Compound, Space group, Functional, Reflectivity at 650 nm [%]
CaMg₅B₂, I4/mmm, ML-DFT-r2SCAN, 72.9